These calculated values have been blurred a little, so none is exact.

Density functional theory with approximate r²SCAN puts the upper-bound migration barrier for 3D percolation for F_i diffusion in monoclinic hafnium dioxide (q = +1) (remark: The r2SCAN search in 96 sites also met a path whose top is at only about 1.8 eV; At the highest saddle the closed shell isn't the lowest electronic state; If the spin changes on the way, to 2 unpaired electrons, the barrier in r2SCAN could be as low as 1.86 eV; If the spin changes on the way, to 2 unpaired electrons, the barrier in HSE06 could be as low as 2.31 eV) at 2.8 eV.
The approximate r²SCAN upper-bound migration barrier for 3D percolation for O_i diffusion in bulk 2H-molybdenum(IV) sulfide (q = 0) is 3.17 eV.
In this work, the E_m in the (2 0 -1) plane (upper bound) for Cl_i diffusion in β-gallia (q = +1) at the approximate r²SCAN level is 1.47 eV.
Property: upper-bound migration barrier for 3D percolation; system: W_i diffusion in α-quartz germanium oxide (q = +2) (remark: r2SCAN's barrier changed by +0.51 eV from the smaller supercell to the larger, so it may not be converged in the cell's size; In r2SCAN a form with the displaced host atom further from the guest, or the host further rearranged, lies up to 0.1 eV below the lowest compact form); approximate r²SCAN value: 2.02 eV.
For Ni_i diffusion in β-gallia (q = +1, unpaired electrons: 1), the upper-bound migration barrier for 3D percolation expected from approximate r²SCAN is about 1.34 eV.
The approximate r²SCAN functional places the upper-bound migration barrier for 3D percolation for V_Si-mediated S_Si diffusion in 4H-carborundum (q = +1, unpaired electrons: 1) at 6.5 eV.
In the case of F_i diffusion in tetragonal strontium titanium oxide (q = -1), the upper-bound migration barrier for 3D percolation from approximate r²SCAN is 1.57 eV.
Here the upper-bound migration barrier for 3D percolation for V_N-mediated O_N diffusion in WC-type tantalum mononitride is given by approximate r²SCAN as 6.50 eV.
Going by approximate r²SCAN, the upper-bound migration barrier for 3D percolation for Au_i diffusion in rutile germanium oxide (q = +3) should be about 1.8 eV.
We report the approximate r²SCAN upper-bound migration barrier for 3D percolation for Ru_i diffusion in α-quartz germanium oxide (q = +1, unpaired electrons: 3) as about 0.82 eV.
The approximate r²SCAN upper-bound migration barrier for 3D percolation for In_i diffusion in zircon-type ZrSiO4 (q = +3) is about 1.95 eV.
